All results below come from a machine-learned surrogate that estimates what the named method would give; none is a calculation or measurement. Some random noise has been added.

For the interfacial work of separation (both surfaces relaxed, impurity retained by the one that binds it more strongly) of Sb (0001) deposited over O at a coverage of 2.00 ML on Sc2O3 (110) (remark: not checked against measurements), estimated DFT (r2SCAN) yields 0.85 J/m^2.
Question: For an overlayer of Sb (0001) on ZnO (10-10) with a sheet density of 1.2e15 Zr atoms per cm² at the buried interface (remark: this method failed a lab check: a work of adhesion's change between two substrates), what is the relaxed work of separation in estimated r²SCAN+rVV10? Answer: 2.3 J/m^2.
Going by estimated DFT (r2SCAN), the film-substrate work of separation (including relaxation, with the impurity remaining on the surface where it is more stable) for the Mg (0001)/B-terminated MgB2 (0001) interface after the addition of 0.86 ML of C (remark: not checked against measurements) should be 2.0 J/m^2.
Estimated DFT (r2SCAN) | the interface between Sb (0001) and LaPO4 (010) containing 2.3e14 atoms/cm² of Cr (remark: not checked against measurements) | relaxed work of adhesion | about 0.4 J/m^2
The estimated r²SCAN+rVV10 result for the relaxed work of adhesion of HfC (110) covered first with 6.6 atoms/nm² of H and then with Li (110) (remark: this method has passed no lab check, and failed one on pairs that react) is 2.37 J/m^2.
Checked the estimated DFT (r2SCAN) film-substrate work of separation (including relaxation, with the impurity remaining on the surface where it is more stable) for a film of Ag (111) on VN (001) with 1.4e15 atoms/cm² of C at the interface (remark: not checked against measurements) and got 0.3 J/m^2.
Density functional theory with estimated DFT (r2SCAN) puts the relaxed work of adhesion for the Cr (110)/N-terminated ε-TaN-structured TaN (11-21) boundary decorated with a sheet density of 8.6e14 B atoms per cm² (remark: not checked against measurements) at 3.1 J/m^2.
Estimated DFT (r2SCAN) predicts the work of separation (relaxed separated slabs minus the joined interface, per unit area, with the impurity on its preferred side) for the Ag (111)/corundum-structured Al2O3 (0001) junction incorporating C at an areal density of 8.0 nm^-2 (remark: not checked against measurements) to be about 0.95 J/m^2.
The short answer is that the estimated DFT (r2SCAN) work of separation (relaxed separated slabs minus the joined interface, per unit area, with the impurity on its preferred side) for an interface holding Mg at 6.2 atoms per nm² between Ca (111) and Al-terminated Ti2AlC (0001) (remark: not checked against measurements) is 1.29 J/m^2.
